cubic AuZnRhSb (space group F-43m), neutral Sb-site vacancy (VSb), Sb-rich by ML-DFT-r2SCAN -> E_f (unrelaxed) 1.03 eV
Co8Po4Bi9Rh3 (space group R32), neutral Co vacancy, Co-rich by ML-DFT-r2SCAN -> E_f (unrelaxed) 0.400 eV
orthorhombic KSc4NbMo6O27 (space group Cmc21), neutral O-site vacancy (VO), O-rich by ML-DFT-r2SCAN -> E_f (unrelaxed) 5.3 eV
hexagonal Al5Si3 (space group P63/mcm), neutral Si-site vacancy (VSi), Si-rich by ML-DFT-r2SCAN -> E_f (unrelaxed) 1.42 eV
monoclinic CuScSnS3 (space group C2/c), neutral Sn-site vacancy (VSn), Sn-rich by ML-r2SCAN+rVV10 -> E_f (unrelaxed) 1.81 eV
K3La(VO4)2 (space group P-3), neutral K vacancy, K-rich by ML-DFT-r2SCAN -> E_f (unrelaxed) 5.5 eV
rhombohedral barium tin oxide (space group R-3m), neutral Ba-site vacancy (VBa), Ba-rich by ML-DFT-r2SCAN -> E_f (unrelaxed) 11.1 eV
Fe7PdSi8 (space group P-1), neutral Pd vacancy, Pd-rich by ML-DFT-r2SCAN -> E_f (unrelaxed) 2.22 eV